ML estimates for possibly hypothetical materials:

When Co2Ag6Hg3Ge5Se3S15 (Cm) is calculated with ML-r²SCAN, the specific heat at constant volume at 298 K is 0.318 kJ/(kg K).
When Ca6Mg7Al7Zn4Ag4 (P1) is calculated with ML-r²SCAN, the specific heat at constant volume at 298 K is 0.505 kJ/(kg K).
When Hf4PdC3 (P6_3/mmc, no. 194) is calculated with ML-r²SCAN, the specific heat at constant volume at 298 K is 0.189 kJ/(kg K).
We ran ML-r2SCAN+rVV10 on Sr4Sc2Sb3 (I4/mmm, no. 139) and found that its specific heat at constant volume at 298 K is 0.270 kJ/(kg K).
When TaCoCa (F-43m, no. 216) is calculated with ML-r²SCAN, the specific heat at constant volume at 298 K is 0.253 kJ/(kg K).
We ran ML-r²SCAN on La2ZnS4 (Pnma) and found that its specific heat at constant volume at 298 K is 0.346 kJ/(kg K).
When MnF4 (P1, no. 1) is calculated with ML-r2SCAN+U+rVV10, the specific heat at constant volume at 298 K is 0.729 kJ/(kg K).
We ran ML-r²SCAN on RuGaS (P-1, no. 2) and found that its specific heat at constant volume at 298 K is 0.330 kJ/(kg K).
We ran ML-r²SCAN on alpha-Cr and found that its specific heat at constant volume at 298 K is 0.438 kJ/(kg K).
We ran ML-r²SCAN on CsK3Mg2Sn2 (Pm) and found that its specific heat at constant volume at 298 K is 0.368 kJ/(kg K).
When FrDyS2 (P63/mmc) is calculated with ML-r2SCAN+rVV10, the specific heat at constant volume at 298 K is 0.215 kJ/(kg K).
We ran ML-r²SCAN on Y2TiS5 (Cmcm, no. 63) and found that its specific heat at constant volume at 298 K is 0.473 kJ/(kg K).
We ran ML-r2SCAN+rVV10 on Li2Zn2Ga2Se5O (P-1, no. 2) and found that its specific heat at constant volume at 298 K is 0.390 kJ/(kg K).
When Au2PdO6 (P-31m, no. 162) is calculated with ML-r2SCAN+rVV10, the specific heat at constant volume at 298 K is 0.280 kJ/(kg K).
We ran ML-r²SCAN on CaSiF6 (R-3) and found that its specific heat at constant volume at 298 K is 0.822 kJ/(kg K).
We ran ML-r2SCAN+U on CaBe2O3(O2) (Pmmn, no. 59) and found that its specific heat at constant volume at 298 K is 0.952 kJ/(kg K).